Surrogate-model predictions

1. Fm-3m Rh(100) on P63/mcm Zr5Si3(0001): ML-r2SCAN+rVV10 work of separation 5.1 J/m²
2. Fd-3m LaRu2(110) on Pm-3m ZrRu(110): ML-r2SCAN+rVV10 work of separation 3.66 J/m²
3. Bi₂O₂Se(101) [I4/mmm]/SnTe(111) [Fm3̄m] junction: ML-r2SCAN+rVV10 work of separation 0.39 J/m²
4. Al(110) [Fm3̄m]/YGa₂(112̄0) [P6/mmm] junction: ML-r2SCAN+rVV10 work of separation 1.84 J/m²
5. TiGe₂(001) [Fddd]/Ni₃P(110) [I4̄] junction: ML-r2SCAN+rVV10 work of separation 2.73 J/m²
6. Dy(101̄0) [P6₃/mmc]/CuAlO₂(101̄0) [P6₃/mmc] junction: ML-r2SCAN+rVV10 (remark: this method failed a lab check: work of separation) work of separation 2 J/m²
7. Ti₉Se₂(010) [Pbam]/SrF₂(110) [Fm3̄m] junction: ML-r2SCAN+rVV10 (remark: this method failed a lab check: work of separation) work of separation 0.66 J/m²
8. TaSe₃(101̄) [P2₁/m]/Cd(0001) [P6₃/mmc] junction: ML-r2SCAN+rVV10 work of separation 0.4 J/m²
9. Fm-3m Ir(110) on P63/mmc TiSe(10-10): ML-r2SCAN+rVV10 work of separation 3.82 J/m²
10. Nb₂Se₃(101̄) [P2₁/m]/CoSi(110) [P2₁3] junction: ML-r2SCAN+rVV10 work of separation 0.69 J/m²
11. Cmcm Nb2B3(010) on P3121 IrGe4(0001): ML-r2SCAN+rVV10 work of separation 3.55 J/m²
12. PbTiO₃(100) [P4mm]/HfSe₃(001) [P2₁/m] junction: ML-r2SCAN+rVV10 work of separation 0.44 J/m²
13. Zr₅Ge₃(0001) [P6₃/mcm]/Pt(100) [Fm3̄m] junction: ML-r2SCAN+rVV10 work of separation 5.8 J/m²
14. TiB₂(0001) [P6/mmm]/LiNbO₂(0001) [P6₃/mmc] junction: ML-r2SCAN+rVV10 (remark: this method failed a lab check: work of separation) work of separation 1.76 J/m²
15. Pa(101) [I4/mmm]/B₆As(0001) [R3̄m] junction: ML-r2SCAN+rVV10 (remark: this method failed a lab check: work of separation) work of separation 4.14 J/m²
16. Ti₂GaN(101̄0) [P6₃/mmc]/BaZnOS(110) [Cmcm] junction: ML-r2SCAN+rVV10 (remark: this method failed a lab check: work of separation) work of separation 1.9 J/m²
17. CrO₂(101) [P4₂/mnm]/KErTe₂(0001) [R3̄m] junction: ML-r2SCAN+rVV10 (remark: this method failed a lab check: work of separation) work of separation 0.62 J/m²
18. Mg₂Si(111) [Fm3̄m]/ScN(100) [Fm3̄m] junction: ML-r2SCAN+rVV10 work of separation 0.84 J/m²
19. I41md NbAs(001) on Pnma Co2Si(100): ML-r2SCAN+rVV10 work of separation 5.22 J/m²
20. Sr-terminated SrZrO₃(010) (orthorhombic perovskite structure) covered by Ca(111): ML-r2SCAN+rVV10 (remark: this method failed a lab check: a work of adhesion's change between two substrates) work of separation 0.83 J/m²
21. ZnSnAs₂(100) [I4̄2d]/LaOCl(001) [P4/nmm] junction: ML-r2SCAN+rVV10 work of separation 0.35 J/m²
22. MoB(112) (α-MoB structure) covered by Cd(0001): ML-r2SCAN+rVV10 (remark: this method has passed no lab check, and failed one on pairs that react) work of separation 1.86 J/m²
23. LiBr(110) [Fm3̄m]/Sr₂Ta₂O₇(010) [Cmcm] junction: ML-r2SCAN+rVV10 work of separation 0.67 J/m²
24. RuAl(111) [Pm3̄m]/MgBe₂N₂(0001) [P3̄m1] junction: ML-r2SCAN+rVV10 (remark: this method failed a lab check: work of separation) work of separation 1.87 J/m²
25. Cmcm HfSi2(021) on R-3m BaGeF6(11-20): ML-r2SCAN+rVV10 (remark: this method failed a lab check: work of separation) work of separation 0.35 J/m²
26. P6/mmm NbAu2(10-11) on Cmcm HfSi2(021): ML-r2SCAN+rVV10 work of separation 2.9 J/m²
27. SrSn(010) [Cmcm]/TaS₃(101̄) [P2₁/m] junction: ML-r2SCAN+rVV10 work of separation 0.92 J/m²
28. LaPb₃(111) [Pm3̄m]/Mo₃Ge(111) [Pm3̄n] junction: ML-r2SCAN+rVV10 work of separation 2.55 J/m²
29. CuSe₂(101) [Pnnm]/Pt₂Si(100) [I4/mmm] junction: ML-r2SCAN+rVV10 work of separation 1.18 J/m²
30. NiGe(001) [Pnma]/NbAs(101) [I4₁md] junction: ML-r2SCAN+rVV10 work of separation 2.41 J/m²
31. P4/nmm BiOBr(001) on P-4m2 AlInAs2(100) [zincblende (110)]: ML-r2SCAN+rVV10 work of separation 0.19 J/m²
32. Cu₂MgSiS₄(010) [Pmn2₁]/ZnO(101̄0) [P6₃mc] junction: ML-r2SCAN+rVV10 work of separation 0.64 J/m²